Properties predicted by machine learning for known or invented materials.

## Dy3Na4S8U (space group C2/m)
ML-r2SCAN meta-GGA results
conduction-band effective mass along c: 0.67 m₀